P on Se's site in Y2MgSe4 in Fd-3m was studied in ML-r2SCAN+rVV10 with HSE06 band edges (remark: further charges may be stable), where its (+1/0) defect level above the top of the valence band equals 0.54 eV. Interstitial Cl in Cs2CdCl4 in I4/mmm was studied in ML-DD-RSH-CAM (remark: further charges may be stable), where its (+1/0) defect level above the top of the valence band equals 2.49 eV.